Estimates, from a fitted model

Each compound, then its ML-estimated hardness H [GPa]
ScPr$_{2}$In 1.44
Sn0.95Se0.05 1.15
Cs$_{12}$As$_{4}$S$_{13}$ 0.72
Si$_{5}$B$_{6}$ 20.1
NaNS$_{3}$ 0.68
In5Se4 1.39
V$_{2}$Au 4.20
ordered TiSi$_{0.5}$Ge$_{0.5}$ 10.9
Tl3SbSe3 0.58
Ni$_{5}$Si 4.74
ClPNi 4.56
CaAl$_{2}$Sn$_{2}$ 2.95
hexagonal FAu$_{0.7}$Ag$_{1.3}$ (P6$_{3}$/mmc, No. 194) 0.93
NdCu3B 5.1